ML estimates for possibly hypothetical materials (not first-principles results)

Calculations on the (0001) facet of hexagonal Mg$_2$AlSi (space group P6$_3$/mmc) with ML-r²SCAN yield a workfunction of 3.1 eV.
Calculations on an In$_{0.8125}$Ga$_{0.1875}$As$_{0.3125}$P$_{0.6875}$/In$_{0.3125}$Ga$_{0.6875}$As$_{0.9375}$P$_{0.0625}$ heterostructure on a (001) GaAs substrate with ML-HSE06 with spin–orbit coupling (remark: this method failed a lab check) yield a valence band offset (In$_{0.8125}$Ga$_{0.1875}$As$_{0.3125}$P$_{0.6875}$ relative to In$_{0.3125}$Ga$_{0.6875}$As$_{0.9375}$P$_{0.0625}$) of -0.2 eV.
With ML-r2SCAN+rVV10, we obtain for TiAl(101) on ThO2(111) (fluorite structure) (remark: this method failed a lab check) a work of separation of 1.3 J m-2.
Calculations on amorphous La53Al21Zr22Nb4 oxide with ML-r2SCAN+rVV10 (remark: a learned potential made the glass) yield a formation energy per atom (E$_{form}$) of -3.6 eV/atom.
Calculations on P4/nmm LaOBr(001) on I41/a SrMoO4(001) with ML-r2SCAN+rVV10 with HSE06 band edges yield a valence band offset (LaOBr relative to SrMoO$_4$) of 0.5 eV.
Calculations on cubic AgReO$_3$ (space group F$\bar{4}$3m) with ML-r2SCAN, quasi-harmonic to first order yield a direction-averaged linear expansion coefficient α$_L$(300 K) computed with the r2SCAN functional of 5 ppm/°C.
With ML-HSE06 with spin–orbit coupling, we obtain for a Zn$_x$Cd$_{1-x}$Se (x = 0.6875)/Si$_{1-x}$Ge$_x$ (x = 0.90625) heterostructure on a (001) GaAs substrate (remark: this method failed a lab check) a valence band offset (Zn$_{0.6875}$Cd$_{0.3125}$Se relative to Si$_{0.09375}$Ge$_{0.90625}$) of -1.3 eV.
Calculations on hexagonal BaCu$_2$Zn$_3$ (space group P6/mmm) with ML-GGA-PBEsol yield a modulus of rigidity of 23 GPa.